Within ML-r2SCAN, sodium yttrium tetrafluoride (space group C2/m) (remark: without LO-TO splitting) is found to have a highest phonon wavenumber at q = 0 (without LO–TO splitting) of 475 cm^-1.
amorphous Ge66Ti19Te10Au5 oxide was studied in ML-r2SCAN (remark: a learned potential made the glass), where its static k value equals 8.9.
Within ML-r2SCAN, Hf₃InCN (space group P3̄m1) is found to have a bare plasma frequency ωpl of 3.05 eV.
Within ML-HSE06, amorphous Ga92Ti8 oxide (remark: a learned potential made the glass) is found to have an estimated gap with tail states of 4.16 eV.
the GaAsP (P content 62.5%)–InGaP (In content 25%) heterointerface, pseudomorphic on GaAs(001) was studied in ML-HSE06+SOC (remark: this method failed a lab check), where its band offset CBM(In₀.₂₅Ga₀.₇₅P) − CBM(GaAs₀.₃₇₅P₀.₆₂₅) equals 0.03 eV.
Ag₃₁N₁₆S₈O₁₆I (space group P1) was studied in ML-HSE06, where its estimated electronic band gap equals 1.76 eV.
TaIr₂Rh₂N₆ (space group R3̄m) was studied in ML-r2SCAN, where its rigidity modulus equals 135 GPa.
Within ML-r2SCAN, a-Si₀.₅₆Ta₀.₃₃Sc₀.₁₁O₂.₁₁ (remark: a learned potential made the glass) is found to have a ΔEf of -3.00 eV atom⁻¹.
A hydrogen interstitial in scandium(III) nitride (space group Fm3̄m) was studied in ML-HSE06 (remark: further charges may be stable), where its trap level Et − Ev (+/0) equals 0.91 eV.
Within ML-r2SCAN, a dilute Ga impurity in palladium is found to have a ΔH_sol (elemental solute reference) of -2.02 eV.
Within ML-r2SCAN, an YFe₄(3 1 1) slab (space group Fmmm) is found to have a work function Φ of 3.62 eV.
the InAsSb (Sb content 25%)–In₀.₅Al₀.₅As₀.₆₂₅Sb₀.₃₇₅ heterointerface, pseudomorphic on In₀.₃₇₅Al₀.₆₂₅As(001) was studied in ML-HSE06+SOC (remark: this method failed a lab check), where its band offset CBM(In₀.₅Al₀.₅As₀.₆₂₅Sb₀.₃₇₅) − CBM(InAs₀.₇₅Sb₀.₂₅) equals 0.80 eV.
Hg in Co at 550 K was studied in ML-r2SCAN, where its grain boundary segregation free energy equals -0.72 eV.
Within ML-r2SCAN, KLi₂NbSe₄ (space group Ama2) is found to have a heat of formation of -1.22 eV atom⁻¹.
Within ML-r2SCAN, TaMo₂Cr (space group F4̄3m) is found to have a heat of formation of 0.03 eV atom⁻¹.
Within ML-r2SCAN, amorphous silicon hafnium barium oxynitride (Si₀.₆₇Hf₀.₂Ba₀.₁₃O₁.₀₇₅N₀.₅₃) (remark: a learned potential made the glass) is found to have a static k value of 9.5.
Within ML-r2SCAN+rVV10 with HSE06 band edges, Ce(001) on SrF2(111) (fluorite structure) is found to have an n-type Schottky barrier height of 1.79 eV.
Within ML-r2SCAN+U, CuNi₈Rh₁₅O₃₂ (space group Cm) (300 K) is found to have an isotopically pure lattice thermal conductivity of 15.0 W/m·K.
Within ML-r2SCAN, Ti₂Ga₉Mo₉Pd₃W₆ (space group P3m1) is found to have a heat of formation of -0.23 eV atom⁻¹.
Within ML-r2SCAN, the (010) surface of Zr4Sn2BiAsO13 (space group Pmn21) is found to have a surface energy γ of 0.85 J/m².
Within ML-r2SCAN, BaCa7F16 (space group I4/mcm) is found to have a CBM effective mass of 0.66 m0.
ordered FrZnSb₀.₅As₀.₅ (space group P3₁21) was studied in ML-HSE06, where its estimated electronic band gap equals 0.74 eV.
Within ML-r2SCAN, CuBTe2 (space group I-42d) is found to have an electronic contribution to the dielectric constant of 11.1.
Within ML-r2SCAN, NiPt2S (space group Pnma) is found to have an estimated electronic band gap of 0.00 eV.